# Estimates from a network trained on simulations for real and hypothetical materials (not calculations)

| Compound | Functional | Remark | W_sep [J/m2] |
|---|---|---|---|
| Zn(0001) on B-ended VB2(0001) (aluminium diboride structure) | ML-r2SCAN+rVV10 | this method failed a lab check | 1.8 |
| Co(0001)–CaWO₄(001) interface | ML-r2SCAN+rVV10 | this method failed a lab check | 0.8 |
| Cu₃Au(111)–V-terminated V₃Si(001) interface | ML-r2SCAN+rVV10 | this method failed a lab check | 3.4 |
| W(110)–diamond-structured C(001) interface | ML-r2SCAN+rVV10 | this method failed a lab check | 4.6 |